Estimated by a model fitted to DFT

estimated r2SCAN+rVV10 run on P6/mmm YB2(11-20) on Fd-3m SrPd2(111) finished: work of separation = 2.17 J/m²
estimated r2SCAN+rVV10 run on NbAs(001) (I41md) deposited on TaAs(101) (I41md) finished: work of separation = 3.78 J/m²
estimated r2SCAN+rVV10 run on Al(111) (Fm-3m) deposited on RuAl2(111) (Fddd) (remark: this method failed a lab check: work of separation) finished: work of separation = 2.19 J/m²
estimated r2SCAN+rVV10 run on Li(110) (Im-3m) deposited on NdS2(100) (P21/c) (remark: this method failed a lab check: work of separation) finished: work of separation = 1.3 J/m²
estimated r2SCAN+rVV10 run on RuAl(110)/Ta2O5(111) (remark: this method failed a lab check: a work of adhesion's change between two substrates) finished: work of separation = 1.42 J/m²
estimated r2SCAN+rVV10 run on MgB2(10-10) (P6/mmm) deposited on Mo2GaC(10-12) (P63/mmc) finished: work of separation = 4.3 J/m²
estimated r2SCAN+rVV10 run on Pd(111)/ε-TaN-type TaN(10−11) (remark: this method has passed no lab check, and failed one on pairs that react) finished: work of separation = 3.58 J/m²
estimated r2SCAN+rVV10 run on NdS2(100) (P21/c) deposited on Si(110) (Fd-3m) finished: work of separation = 1.2 J/m²
estimated r2SCAN+rVV10 run on P21/c Pd7Se2(001) on I4/mcm Ir3Si(110) finished: work of separation = 3.62 J/m²
estimated r2SCAN+rVV10 run on Cmcm CrB(021) on P42/mnm TaO2(100) finished: work of separation = 3.02 J/m²
estimated r2SCAN+rVV10 run on WB(001) (I41/amd) deposited on Ta2Te3(20-1) (C2/m) finished: work of separation = 0.94 J/m²
estimated r2SCAN+rVV10 run on P6/mmm TaB2(0001) on Pm-3m PdCu3(110) finished: work of separation = 4.22 J/m²
estimated r2SCAN+rVV10 run on Pmmn CuTe(001) on I4/mcm Zr2Ni(110) finished: work of separation = 2.14 J/m²
estimated r2SCAN+rVV10 run on GaSe(0001) (P63/mmc) deposited on ZrO2(101) (P42/nmc) finished: work of separation = 0.43 J/m²
estimated r2SCAN+rVV10 run on SrSn(001) (Cmcm) deposited on TaS2(0001) (P63/mmc) finished: work of separation = 1.2 J/m²
estimated r2SCAN+rVV10 run on NbN(100) (Fm-3m) deposited on SrSi6N8(010) (Imm2) (remark: this method failed a lab check: work of separation) finished: work of separation = 1.78 J/m²